# ML estimates for possibly hypothetical materials

Calculations on Sb4O5Cl2 (space group P21/c) with ML-r2SCAN+SOC yield a spin-splitting strength α in the conduction band of 0.0000 eV Å.
Calculations on BaTiV2O8 (space group C2/c) with ML-r2SCAN+SOC yield a spin-splitting strength α in the conduction band of 0.0000 eV Å.
Calculations on CaGeSe3 (space group P2_1/c) with ML-r2SCAN+SOC yield a spin-splitting strength α in the conduction band of 0.0000 eV Å.
Calculations on CsK3Rb4Ir4Cl24 (space group P-31c) with ML-r2SCAN+SOC yield a spin-splitting strength α in the conduction band of 0.0000 eV Å.
Calculations on SnGe3Ir4Br24 (space group C2/m) with ML-r2SCAN+SOC yield a spin-splitting strength α in the conduction band of 0.0000 eV Å.
With ML-r2SCAN+SOC, we obtain for O6H16I2N2Pt (space group C2/c) a spin-splitting strength α in the conduction band of 0.0000 eV Å.
With ML-r2SCAN+SOC, we obtain for BaCaZr2F12 (space group Cc) a spin-splitting strength α in the conduction band of 0.0801 eV Å.
Calculations on Tl2ZnF4 (space group P2_1/m) with ML-r2SCAN+SOC yield a spin-splitting strength α in the conduction band of 0.0000 eV Å.
With ML-r2SCAN+SOC, we obtain for Ca3Ce2ThAs6 (space group C2/m) a spin-splitting strength α in the conduction band of 0.0000 eV Å.
Calculations on Tm(OH)2Cl (space group Pnma) with ML-r2SCAN+SOC yield a spin-splitting strength α in the conduction band of 0.0000 eV Å.
With ML-r2SCAN+SOC, we obtain for B14H14Au2I2Fe4 (space group P-1) a spin-splitting strength α in the conduction band of 0.0000 eV Å.
With ML-r2SCAN+SOC, we obtain for In2SiGeAu2Se6 (space group P2_1) a spin-splitting strength α in the conduction band of 0.1797 eV Å.
Calculations on Ba3CaZn2Mo6O24 (space group I-4m2) with ML-r2SCAN+SOC yield a spin-splitting strength α in the conduction band of 0.0582 eV Å.
With ML-r2SCAN+SOC, we obtain for TlGeAuSe2 (space group P2/c) a spin-splitting strength α in the conduction band of 0.0000 eV Å.
Calculations on BaInAsS5 (space group P2_1) with ML-r2SCAN+SOC yield a spin-splitting strength α in the conduction band of 0.0888 eV Å.
Calculations on K2SnSb2 (space group Ibam) with ML-r2SCAN+SOC yield a spin-splitting strength α in the conduction band of 0.0000 eV Å.
Calculations on K2CdZnAs2 (space group Ibam) with ML-r2SCAN+SOC yield a spin-splitting strength α in the conduction band of 0.0000 eV Å.
Calculations on Cs2TiO(Ta2O7) (space group Pnma) with ML-r2SCAN+SOC yield a spin-splitting strength α in the conduction band of 0.0000 eV Å.
Calculations on double perovskite Ca2MgWO6 with ML-r2SCAN+SOC yield a spin-splitting strength α in the conduction band of 0.0000 eV Å.
With ML-r2SCAN+SOC, we obtain for Sr4RhTaO8 (space group Cmmm) a spin-splitting strength α in the conduction band of 0.0000 eV Å.
With ML-r2SCAN+SOC, we obtain for C4H10LiRbN2O7 (space group P2/c) a spin-splitting strength α in the conduction band of 0.0000 eV Å.
With ML-r2SCAN+SOC, we obtain for RbNaTa2O6 (space group P4/mmm) a spin-splitting strength α in the conduction band of 0.0000 eV Å.
Calculations on MgGeBr4 (space group P2/m) with ML-r2SCAN+SOC yield a spin-splitting strength α in the conduction band of 0.0000 eV Å.
Calculations on C6H12CaO12Se2 (space group P-1) with ML-r2SCAN+SOC yield a spin-splitting strength α in the conduction band of 0.0000 eV Å.
Calculations on Na2CaO2 (space group P-3m1) with ML-r2SCAN+SOC yield a spin-splitting strength α in the conduction band of 0.0000 eV Å.
With ML-r2SCAN+SOC, we obtain for NaY(GeO3)2 (space group C2/c) a spin-splitting strength α in the conduction band of 0.0000 eV Å.
Calculations on FrLiCl2 (space group R-3m) with ML-r2SCAN+SOC yield a spin-splitting strength α in the conduction band of 0.0000 eV Å.
Calculations on Ra2Zn2ClH7 (space group P2_1/m) with ML-r2SCAN+SOC yield a spin-splitting strength α in the conduction band of 0.0000 eV Å.
Calculations on Ra3Sc2O5Cl2 (space group I4/mmm) with ML-r2SCAN+SOC yield a spin-splitting strength α in the conduction band of 0.0000 eV Å.
With ML-r2SCAN+SOC, we obtain for Ca3Al2TiSn3O13F2 (space group P-1) a spin-splitting strength α in the conduction band of 0.0000 eV Å.
Calculations on Fr2LiSb (space group Cmcm) with ML-r2SCAN+SOC yield a spin-splitting strength α in the conduction band of 0.0000 eV Å.
With ML-r2SCAN+SOC, we obtain for KTP-type TlTiO(AsO4) a spin-splitting strength α in the conduction band of 0.0914 eV Å.